These calculated values have been blurred a little, so none is exact

3C-SiC, B on Si's site next to P on Si's site by approximate HSE06 (remark: at or just beyond a band edge in HSE06) => +1/0 charge-state transition energy above the VBM -0.42 eV
monoclinic HfO2 (P21/c), nearest-neighbour pair of Mg on the Hf sublattice and the Si_Hf substitutional defect by approximate HSE06 (remark: the host may rearrange around Mg_Hf–Si_Hf(+1); a lower state of Mg_Hf–Si_Hf(+1) may be missing; the host may rearrange around Mg_Hf–Si_Hf(0)) => ε(+1/0) referenced to the valence band edge 0.38 eV